Properties predicted by machine learning for real and hypothetical materials:

[ML-r2SCAN+D3] amorphous arsenic-tellurium (14 at.% As and 86 at.% Te) (remark: a learned potential made the glass): estimated band gap excluding tail states = 0.86 eV
[ML-r2SCAN, quasi-harmonic to first order] tetragonal NbNi8RhAl2 (space group P4/mmm): average linear CTE at 300 K (r2SCAN) = 9.8 ppm/K
[ML-r2SCAN+rVV10] monoclinic ZrCu2MoO5 (space group C2): estimated band gap = 0.00 eV
[ML-r2SCAN] amorphous In-Ge-Si-O (cation ratio In:Ge:Si = 49:38:13) (remark: a learned potential made the glass): ε(0) = 11.1
[ML-r2SCAN+rVV10] Bi(0001) on LiTaO3(10−10) (lithium niobate structure) (remark: this method failed a lab check): ideal work of separation (W_sep) = 0.30 J/m2
[ML-HSE06] fluorite-type uranium dinitride, Cl incorporated on the N sublattice (Cl_{N}) (remark: further charges may be stable): (0/+1) thermodynamic transition level above the valence band edge = 1.40 eV
[ML-r2SCAN+rVV10] amorphous Si28.2Al7.5O57.9N6.4 (remark: a learned potential made the glass): Young's modulus = 90 GPa
[ML-r2SCAN+U] orthorhombic YGaCoO4 (space group Imma): formation enthalpy = -2.50 eV per atom